Estimates, from a fitted model

Columns: ML-estimated band gap [eV]; ML-estimated highest zone-centre phonon frequency [wavenumbers]; ML-estimated volume per atom [Å³]; ML-estimated nanoindentation hardness [GPa]; ML-estimated bulk modulus [GPa]
Er0.95Ho0.05H4I3O11: 4.1 1753 13.05 2.13 33.6
Ag2NiO4Ti: 2.2 712 12.17 4.56 121
P6_3/m AlAs3Fe2O12: 2.9 1020 12.79 7.2 69
SnSe0.4S0.6: 1.0 260 25.3 0.65 36.7
La2.7Pr0.3Ag0.82SnS7: 2.3 388 23.6 3.66 60
Cu1.69Ag0.31ZnSnSe4: 1.0 241 23.4 2.30 59
LiCa0.95Pb0.05AlF6: 11.1 591 11.59 2.94 70
Cu2Zn0.92Cd0.08SnS4: 1.5 356 20.1 3.07 71
FOSm: 6.1 467 14.15 5.7 131
Cmcm AuBa4NaO6: 2.5 557 17.80 5.2 81
As2NbRbS8: 1.9 489 25.3 1.47 17.0
C2Cl2FeN2: 3.6 1906 18.08 1.84 17.6
Hf0.4Zr0.6S2: 1.8 338 22.5 2.51 37.2
Na4P2Zn: 1.7 389 25.6 1.95 26.8
CrI1.5Br0.5: 2.3 261 31.8 1.19 17.9
K4P2S11: 2.8 614 25.9 1.14 16.7